Estimates, from a fitted model

For each compound: ML-estimated Debye temperature Θ_D [K]; ML-estimated melting point [K]; ML-estimated Young's modulus [GPa]
Zr0.95Ti0.05CoSb: 392 1910 200
Gd4Pt16Be33: 361 1881 180
Gd3In5O12: 414 2189 170
Mn2.66Rh2Co3B2: 406 1466 230
Mo6Ba5O: 166 1212 50
BaPt2Ge2: 206 1546 90
YSr3Ru4O12 [Im-3]: 444 1732 170
NiAs6Os: 331 1257 170
YSn2Ni [Cmcm]: 269 1454 100
HoClO0.96S0.04: 310 1752 100
Mn0.14Ce0.86Ni3: 299 1392 140
SrPtP3: 322 1460 110
TiTaZrVMo: 280 1810 140
HfIn3: 258 1408 120
YCu2Si: 363 1451 150
CuRh2Se3.4Te0.6: 194 1195 68
HoSiNi: 340 1792 170
Rb2Li3BiO4: 258 1017 51
Sc2In7Pd5: 256 1403 110
Tb2Ru3O5 [Ibam]: 362 1856 180
K2Y2Sb2S9: 230 1054 38
Ca3Si2P4: 421 1621 90
Hf2Al0.6Bi0.4N: 309 2187 210
TiRhGe: 361 1770 200